triclinic Cu₃Sc₃S₂O₄ [P1̄, triclinic], Cu vacancy hopping, ion charge: 1, path: the easiest by ML-HSE06 on a learned potential's paths => diffusion barrier 0.3 eV
monoclinic silver indium sulfide (AgInS₂) [P2₁/m, monoclinic], neutral V_{In} defect, in the indium-rich limit by ML-r2SCAN => formation energy E_f 4.3 eV
Li8Te2SeS [I4/mmm] by ML-r2SCAN => modulus of rigidity (G) 23 GPa
Al₄C₃(0001) [R3̄m]/ZnO(0001)B [P6₃mc] interface, lattice match 2 by ML-r2SCAN+rVV10 (remark: this method failed a lab check) => interfacial work of separation 2.3 J/m^2
Si0.96875Ge0.03125/In0.0625Ga0.9375As0.9375P0.0625 on Ge(001) by ML-HSE06 + spin-orbit coupling (remark: this method failed a lab check) => valence band offset Ev(first layer) − Ev(second layer) 0.0 eV
Pd₁₃Te₃(111) [Fd3̄m]/PbSe(100) [Fm3̄m] interface by ML-r2SCAN+rVV10 (remark: this method failed a lab check) => interfacial work of separation 1.6 J/m^2
trigonal potassium lutetium tungstate (KLuW₂O₈) [P3̄m1, trigonal] by ML-HSE06 => estimated energy gap 6.3 eV
triclinic CdS₂H₂ [P1̄, triclinic], (100) facet, from the bulk band edges by ML-HSE06 => E_vac − E_VBM 6.6 eV
orthorhombic GaGeCl [Cmcm, orthorhombic], (001) facet by an ML model of the study of adsorption in HSE06 (starting from r2SCAN+rVV10's structures) => ΔE_S* (HSE06) 0.7 eV
cubic Pd₃Zn [Pm3̄m, cubic], (111) facet by ML-RPBE => Ead of H using RPBE -0.3 eV
amorphous arsenic-antimony-selenium (19 at.% As, 36 at.% Sb and 45 at.% Se) by ML-r2SCAN+rVV10 (remark: a learned potential made the glass) => elastic modulus (E) 21 GPa
ZrPt3 on CdSe(10-10) by ML-r2SCAN => interface energy per unit area 1.1 J/m^2